Estimated by a model fitted to DFT

Calculations on Sm(0001) [P63/mmc] with an AcH2(111) [Fm-3m] overlayer with ML-predicted r2SCAN+rVV10 yield an interface separation energy of 1.55 J m-2.
With ML-predicted r2SCAN+rVV10, we obtain for the interface between CuPd(110) and matlockite-type BiOCl(001) (remark: this method failed a lab check: a work of adhesion's change between two substrates) a work of interfacial separation per unit area of 0.62 J m-2.